Please note that all values here are machine-learned estimates of the indicated method's results, not actual calculations or measurements. Some random noise has been added.

Estimated defect-pair binding energy for SiGe, ordered as zinc blende (the real alloy is random) containing Cu at an interstitial site and Zn at an interstitial site as nearest neighbours (remark: all defects neutral) (surrogate HSE06): 0.3 eV.
Here the neutral-pair binding energy for the nearest-neighbour configuration of an interstitial Sc atom and the Ni interstitial in silicon is given by surrogate HSE06 as 0.9 eV.
Entry for an interstitial F atom bound to a monovacancy with four Sn substituted in its first shell in Si: surrogate HSE06 interstitial detachment energy (cost of moving the added interstitial far from the cluster, all species neutral) = 1.2 eV.
We consider the C interstitial and Au on the Ge sublattice in adjacent positions in the SiGe, ordered as zinc blende (the real alloy is random) lattice, for which the surrogate HSE06 pair stabilization energy (energy saved by combining two neutral defects into a neutral complex) is 0.98 eV.
Using surrogate HSE06, we find that the capture energy (drop in energy on adding one neutral interstitial to the neutral cluster) for the defect in germanium made by adding the Al interstitial to a single Si2V defect is 5.96 eV.
We consider Si (Fd-3m) containing Sn on the Si sublattice and substitutional Zr on the Si site as nearest neighbours (remark: all defects neutral), for which the surrogate HSE06 pair binding energy is 0.96 eV.
For a substitutional F atom and the F_i defect side by side in Ge, the surrogate HSE06 association energy (energy released on pairing, with all species neutral) is 1.7 eV.
